Rough figures, taken from calculations and perturbed at random

4H-SiC, Cl on the C sublattice and B at a site normally held by Si side by side by approximate HSE06 => thermodynamic charge transition level (0/-1) from the valence band 2.8 eV
wurtzite AlN, Mg_Al-H_i pair by approximate HSE06 => complex binding energy with E_F at mid-gap 0.97 eV
monoclinic HfO2, Al in place of one Hf atom beside an Al_Hf substitution by approximate HSE06 => binding energy of the -2 complex 0.15 eV
wurtzite BeO (P63mc), Be vacancy beside F replacing an O atom by approximate HSE06 => +2/+1 level, VBM-referenced -0.03 eV
Hf0.5Zr0.5O2 in hafnia's polar orthorhombic form, with Hf and Zr in alternate (001) planes, Si_Hf-V_Hf complex by approximate HSE06 (remark: the host may rearrange around Si_Hf–v_Hf(0); the host may rearrange around Si_Hf–v_Hf(-1)) => transition level above valence band (0/-1) 2.19 eV
bulk hexagonal BN, Be on the B site next to a missing N atom by approximate HSE06 => reaction energy gain for Be_B(0) + v_N(+1) + h⁺ → Be_B–v_N(+2) 2.82 eV
orthorhombic NiSi, Cr_Ni-V_Ni pair by approximate r2SCAN => hopping barrier for long-range diffusion (along [0 1 0]) 2.02 eV
alpha-SnO (P4/nmm), K replacing a Sn atom beside K in place of one Sn atom by approximate HSE06 => neutral-state association energy -0.44 eV
Ge-I, P_Ge-S_Ge complex by approximate HSE06 => binding energy with the Fermi level at the valence band's top 0.32 eV
beta-Si3N4 (P63/m), Hf on Si's site by approximate HSE06 (remark: some electrons of Hf_Si(-2) may be the host's own) => -1/-2 transition level relative to the CBM (downward) 0.15 eV
zinc-blende GaP (F-43m), Mg on the Ga site next to a missing Ga atom by approximate HSE06 (remark: Mg_Ga–v_Ga(0) can rearrange into a lower defect; Mg_Ga–v_Ga can rearrange into a lower defect; v_Ga can rearrange into a lower defect) => stabilization energy of the pair in Mg_Ga(-1) + v_Ga(0) + h⁺ → Mg_Ga–v_Ga(0) 1.08 eV
wurtzite ZnO, fluorine in place of one oxygen atom next to sulfur substituting for oxygen by approximate HSE06 => E_B (neutral) 0.07 eV